Estimates for ideal, clean interfaces

surrogate r2SCAN+rVV10 run on GeAsSe (001) deposited on GdAlO3 (100) finished: work of separation = 0.3 J/m²